Zn5OS4 (No. 119) (evaluated at temperature T = 300 K) was studied in ML-r2SCAN meta-GGA, where its heat capacity weighted anharmonic linewidth percent of frequency equals 1.37.

Within ML-r2SCAN meta-GGA, BaPtSe (No. 29) (evaluated at temperature T = 300 K) is found to have a heat capacity weighted anharmonic linewidth percent of frequency of 3.28.